Estimates for ideal, clean interfaces

the BeS(110) (F-43m)/P2O5(100) (Pnma) interface was studied in surrogate r2SCAN+rVV10, where its work per unit area to separate the interface into two free surfaces equals 0.47 J m⁻².
Pm-3m CoGa(110) on Fm-3m Ni(100) was studied in surrogate r2SCAN+rVV10, where its work per unit area to separate the interface into two free surfaces equals 3.99 J m⁻².
Within surrogate r2SCAN+rVV10, Pd(001) on top of molybdenum disilicide-structured WSi2(001) (remark: this method has passed no lab check, and failed one on pairs that react) is found to have a reversible work per unit area to separate the interface into two free surfaces of 4.84 J m⁻².
P6/mmm TiB2(10-12) on Fm-3m TiC(100) was studied in surrogate r2SCAN+rVV10, where its work per unit area to separate the interface into two free surfaces equals 4.2 J m⁻².
the VIr3(110) (Pm-3m)/Nb3Sn(110) (Pm-3n) interface was studied in surrogate r2SCAN+rVV10, where its work per unit area to separate the interface into two free surfaces equals 5.93 J m⁻².
Within surrogate r2SCAN+rVV10, the ScGe(010) (Cmcm)/As(0001) (R-3m) interface is found to have a work per unit area to separate the interface into two free surfaces of 1.06 J m⁻².
the ZrRu(110) (Pm-3m)/LaScO3(001) (Pnma) interface was studied in surrogate r2SCAN+rVV10 (remark: this method failed a lab check: work of separation), where its work per unit area to separate the interface into two free surfaces equals 2.44 J m⁻².
the Pt6Si5(001) (P21/m)/Os(0001) (P63/mmc) interface was studied in surrogate r2SCAN+rVV10, where its work per unit area to separate the interface into two free surfaces equals 4.62 J m⁻².
Within surrogate r2SCAN+rVV10, the Hf5Te4(110) (I4/m)/Au(100) (Fm-3m) interface is found to have a work per unit area to separate the interface into two free surfaces of 1.86 J m⁻².
the LaRu2(100) (Fd-3m)/Cr5B3(101) (I4/mcm) interface was studied in surrogate r2SCAN+rVV10, where its work per unit area to separate the interface into two free surfaces equals 4.76 J m⁻².
Within surrogate r2SCAN+rVV10, the BaAgP(10-10) (P63/mmc)/GaN(100) (F-43m) interface is found to have a work per unit area to separate the interface into two free surfaces of 2.32 J m⁻².
the HgIn(01-12) (R-3m)/ZrSi2(001) (Cmcm) interface was studied in surrogate r2SCAN+rVV10, where its work per unit area to separate the interface into two free surfaces equals 1.45 J m⁻².